Predictions of a model fitted to DFT for materials that may not exist (not simulated directly):

La<sub>3</sub>CTe<sub>2</sub> (C2/c, monoclinic), (111)-oriented surface by ML-DFT (r2SCAN) -> work function Φ 2.73 eV
Ca3Ni8Au (R3m), (10-11) surface by ML-DFT (r2SCAN) -> work function Φ 2.90 eV